About these data: all values are estimated by a machine-learned model of the named method and are neither calculated nor measured. Some random noise has been added.

The short answer is that the surrogate r2SCAN segregation energy (negative when the best interface site is more stable than a site inside the semiconductor) for molybdenum at an interstitial site located at the Si (100)/Hf boundary (remark: an idealized interface) is -2.23 eV.
As for a film of Ru (0001) on LaAlO3 (10-14) with aluminum at an areal density of 8.2 nm^-2 at the interface (remark: this method failed a lab check: a work of adhesion's change between two substrates), the relaxed work of separation (impurity left on the energetically preferred surface) with surrogate r2SCAN+rVV10 comes out at 2.0 J/m^2.
The relaxed work of adhesion that surrogate r2SCAN assigns to the Pd (111)/polar orthorhombic hafnia-type ZrO2 (210) stack with chlorine at 6.0 atoms per nm² between the layers (remark: not checked against measurements) is 0.3 J/m^2.
The table lists the surrogate HSE06 binding energy of the complex (isolated defects minus complex) for neutral pair from neutral constituents for the Cu–Ta complex (Cu_{Si}–Ta_{Si}) in zinc-blende SiGe (alloy with ordered site occupancy) as about 1.35 eV.
The best-site segregation energy obtained with surrogate r2SCAN for the Cu_i defect placed at the La5Si3-on-Ge (100) interface (remark: an idealized interface) is -2.09 eV.
In the surrogate HSE06 description of the Re–Sb complex (Re$_{\mathrm{Ge}}$–Sb$_{\mathrm{Ge}}$) in zinc blende Si$_{0.5}$Ge$_{0.5}$ (an ordered alloy), the binding energy of the complex for neutral pair from neutral constituents (isolated defects minus complex) is 1.5 eV.
Next is the Na_Ge–C_i center in zinc blende Si0.5Ge0.5 (F-43m, ordered alloy structure), where surrogate HSE06 puts the binding energy (positive if they attract) (between neutral defects) at 3.76 eV.
The surrogate r2SCAN+rVV10 prediction for the relaxed adhesion energy (work per area to split the interface, minimized over which surface keeps the impurity) of the Cr (110)/WB (112) stack with 13.0 atoms/nm² of boron between the layers (remark: this method has passed no lab check, and failed one on pairs that react) is 3.3 J/m^2.
